Machine-learning estimates for known or invented materials (not simulated directly).

Formula  Method  Remark  Result
BaBiO₃ (111) deposited on InP (100)  ML-r2SCAN+rVV10 with HSE06 band edges  -  barrier height for electrons going from InP to BaBiO₃ -0.79 eV
LaP (100) deposited on SiGe (110)  ML-r2SCAN+rVV10 with HSE06 band edges  -  barrier height for electrons going from SiGe to LaP -1.08 eV
SrMg₂Bi₂ (0001) deposited on RbDyO₂ (0001), fit 2  ML-r2SCAN+rVV10 with HSE06 band edges  4f levels left out  barrier height for electrons going from RbDyO₂ to SrMg₂Bi₂ -4.55 eV
Fm-3m SrO(100) on P4/nmm BiOBr(001)  ML-r2SCAN+rVV10 with HSE06 band edges  -  barrier height for electrons going from BiOBr to SrO 4.17 eV
Fm-3m PbF2(111) on P21/c SrBiO3(011)  ML-r2SCAN+rVV10 with HSE06 band edges  -  barrier height for electrons going from SrBiO₃ to PbF₂ 2.15 eV
cubic CdSe (110) deposited on AlN (101̄0)  ML-r2SCAN+rVV10 with HSE06 band edges  -  barrier height for electrons going from AlN to CdSe -3.12 eV
C2/c LaNbO4(010) on Fd-3m Si(100), fit 2  ML-r2SCAN+rVV10 with HSE06 band edges  -  barrier height for electrons going from Si to LaNbO₄ 0.13 eV
SiC (100) (F4̄3m) deposited on SrSnO₃ (010)  ML-r2SCAN+rVV10 with HSE06 band edges  -  barrier height for electrons going from SrSnO₃ to SiC 0.58 eV